However they are worded, all statements below give machine-learned estimates of the named method's results, not calculations or measurements. Some random noise has been added.

Property: best-site segregation energy; system: Se occupying one Si site at the interface between HfO2 and Si3Ge (001) (remark: an idealized interface; a learned potential made the glass); ML-estimated r²SCAN value: about -1.3 eV.
The value we adopt for the ML-estimated r²SCAN segregation energy (dopant energy at the best interface site minus that inside the semiconductor) of the SnO2/Si (100) interface with interstitial B (remark: an idealized interface; a learned potential made the glass) is -3.90 eV.
For substitutional P on the Si site sitting between the ScAg film and the SiGe (100) surface (remark: an idealized interface), we find the ML-estimated r²SCAN bulk-to-interface transfer energy (dopant energy at the best interface site minus that in the semiconductor) to be -1.6 eV.
The ML-estimated r²SCAN prediction for the bulk-to-interface segregation energy of Bi at a site normally held by Si at the interface between TiIr3 (relaxed from COD 1523588) and Si (100) (remark: an idealized interface) is -1.1 eV.
Within the ML-estimated r²SCAN approximation, the segregation energy (minimum dopant energy over interface sites minus its energy within the semiconductor) for a single C interstitial at the interface between Yb (fcc) and Si (111) (remark: an idealized interface) takes the value -0.76 eV.
The ML-estimated r²SCAN result for the segregation energy (energy change on moving the dopant from inside the semiconductor to its most stable interface site) of a single N interstitial at the interface between Nb3Au2 and Ge (111) (remark: an idealized interface) is about -4.62 eV.
At the ML-estimated r²SCAN level, the energy of segregation (dopant at the optimal interface site minus dopant in the semiconductor) for interstitial Cr at an interface site in the LaGe (relaxed from COD 7222537)/Si (100) stack (remark: an idealized interface) is -1.85 eV.
Next is C substituting for Si sitting between the ZrGe2 film and the SiGe (110) surface (remark: an idealized interface), where ML-estimated r²SCAN puts the interfacial dopant segregation energy at -0.5 eV.
ML-estimated r²SCAN predicts the dopant segregation energy (best interface site relative to the semiconductor interior, negative if the interface is preferred) for H at an interstitial site at the interface of Bi (arsenic type) on Si (111) (remark: an idealized interface) to be -1.31 eV.
